gold gallium tin antimonide Au4GaSnSb2 [#139] by ML-DFT-r2SCAN -> free-carrier plasma frequency 8.7 eV
intermetallic Pd7Ga12 [#129] by ML-DFT-r2SCAN -> free-carrier plasma frequency 5.1 eV
lithium rhodium palladium antimonide LiRhPdSb [#12] by ML-DFT-r2SCAN -> free-carrier plasma frequency 5.2 eV
intermetallic PaAl2FeMo4 [#8] by ML-DFT-r2SCAN -> free-carrier plasma frequency 2.2 eV
intermetallic Zn4Ti [#63] by ML-DFT-r2SCAN -> free-carrier plasma frequency 3.8 eV
magnesium palladium nickel carbide MgPdNi2C [#123] by ML-DFT-r2SCAN -> free-carrier plasma frequency 3.3 eV
Mn10NiAg4Pd [P2/m] by ML-DFT-r2SCAN -> free-carrier plasma frequency 3.1 eV
intermetallic Ca2Au2PdAl3 [#8] by ML-DFT-r2SCAN -> free-carrier plasma frequency 4.7 eV
intermetallic Sr2Pt5In4 [#69] by ML-DFT-r2SCAN -> free-carrier plasma frequency 3.7 eV
aluminum zirconium nitride AlZr4N3 [#20] by ML-r2SCAN, from the Fermi surface -> average plasma frequency 2.7 eV
zirconium copper arsenide ZrCuAs [#227] by ML-DFT-r2SCAN -> free-carrier plasma frequency 3.4 eV
intermetallic Sr2MgPd4Ga3 [#115] by ML-DFT-r2SCAN -> free-carrier plasma frequency 4.7 eV